{"compound": "a-Hf–Sr–Al–O (16.9 at.% Hf, 12.9 at.% Sr, 9.4 at.% Al and 60.8 at.% O)", "method": "ML-r²SCAN+rVV10", "remark": "a learned potential made the glass", "Young's modulus [GPa]": 97}
{"compound": "lanthanum gallium oxide (LaGaO₃)", "space_group": "Pnma", "system": "point defect Si(Ga)", "method": "ML-HSE06", "remark": "further charges may be stable", "transition level above valence band (+1/0) [eV]": 5.5}